Estimates for ideal, clean interfaces

formula & method & W$_{sep}$ [J/m²] \\
\hline
tantalum diboride (10$\bar{1}$1) (P6/mmm)/indium monotelluride (111) (Fm$\bar{3}$m) interface & estimated r2SCAN+rVV10 & 1.23 \\
Pna21 BiInO3(010) on Cmc21 BaMgF4(010) & estimated r2SCAN+rVV10 & 0.73 \\